Surrogate-model predictions

beta-Ga2O3, nickel atom at an interstitial site beside molybdenum replacing a gallium atom by ML-HSE06 → binding energy (positive if they attract) (Mo_Ga(+1) + Ni_i(+1) → Mo_Ga–Ni_i(+2)) -0.27 eV
HfO2 (Pca21), extra, interstitial H atom beside substitutional I on the O sublattice by estimated HSE06 → Fermi-level-dependent binding energy at the host's own trapped hole's level -0.46 eV
silicon, interstitial Fe with Se substituting for Si as its nearest neighbour by estimated HSE06 → binding energy (positive if they attract) (Fermi level at the valence band's top) -0.38 eV
4H-SiC (P63mc), nearest-neighbor pair of a Co_i interstitial and C in place of one Si atom by ML-estimated HSE06 → binding energy of the pair in charge state -1 1.44 eV
α-quartz SiO2, nearest-neighbour pair of a single Zn atom replacing Si and S substituting for O by ML-predicted HSE06 → binding energy for E_F pinned at the valence band's top 6.44 eV
α-Al2O3, I substituting for O paired with Si occupying one Al site at nearest-neighbour distance by ML-estimated HSE06 → stabilization energy of the pair in I_O(-1) + Si_Al(-1) → I_O–Si_Al(-2) 2.29 eV
wurtzite AlN (P63mc), Ge_Al substitution beside Cl substituting for N by ML-estimated HSE06 → binding energy for E_F pinned at the valence band's top -1.44 eV